ML estimates for real and hypothetical materials (not first-principles results)

[ML-r2SCAN, from the Fermi surface] holmium iron oxide (HoFeO) in Imma: mean plasma frequency = 2.5 eV
[ML-r²SCAN] thorium cobalt aluminum carbide (Th2Co2AlC) in Immm: plasma frequency = 2.7 eV
[ML-r²SCAN] a-ZrO2 with a crystalline Re3Ti metal gate (remark: a learned potential made the glass): unrelaxed W_sep = 3.5 J/m²
[ML-r2SCAN+rVV10 with HSE06 band edges] tungsten(VI) oxytetrabromide in I4, point defect Te_Br (remark: further charges may be stable): (-/0) acceptor level above the valence band = 1.4 eV
[ML-r²SCAN] amorphous SiO2/HfO2 gate stack with 75% Tl–25% Po oxide dipole layer (remark: a learned potential made the glass; this method failed a lab check; the HfO2 is largely crystalline): threshold voltage shift ΔV_th = -1.13 V
[ML-DD-RSH-CAM] lanthanum palladium oxide (La2Pd2O5) in P42/m, point defect H_i (remark: further charges may be stable): (-/0) acceptor level above the valence band = 3.0 eV
[ML-r²SCAN] Pt in Fm-3m, dilute Au solute: enthalpy of solution from the pure element = 0.2 eV
[ML-HSE06 + SOC] In0.875Al0.125As0.625P0.375/GaSb0.5As0.5 on a (001) Hg0.0625Cd0.9375S substrate (remark: this method failed a lab check): valence band lineup (In0.875Al0.125As0.625P0.375 measured from GaAs0.5Sb0.5) = -0.6 eV